- melt-quenched amorphous Al–As–S (40 at.% Al, 28 at.% As and 32 at.% S): ML-r²SCAN+rVV10 (remark: a learned potential made the glass) formation energy -0.70 eV/atom